RuAs2 (space group Pnnm), (010) surface by ML-r²SCAN => surface energy σ 1.52 J/m^2
monoclinic PaCs₃F₈ (space group C2/c), (001) facet by ML-r²SCAN => surface energy σ 0.20 J/m^2
BaSr4Ca11O16 (space group I4/mmm), (103) surface by ML-r²SCAN => surface energy σ 0.87 J/m^2
LiGaS2 (space group Pca21), (010) surface by ML-r²SCAN => surface energy σ 0.46 J/m^2